These calculated values have been blurred a little, so none is exact

| crystal | space group | system | method | remark | result |
|---|---|---|---|---|---|
| monoclinic HfO2 | - | Ti on the Hf sublattice directly beside the N_i defect | approximate HSE06 | Ti_Hf–N_i can rearrange into a lower defect | thermodynamic +2/+1 level above the valence band 1.93 eV |
| InGaZnO4 | P2/m | Sn substituting for Ga as a nearest neighbour of Si at a site normally held by Ga, an ordered alloy | approximate HSE06 | at or just beyond a band edge in HSE06 | (+2/0) level measured from the valence band maximum 3.2 eV |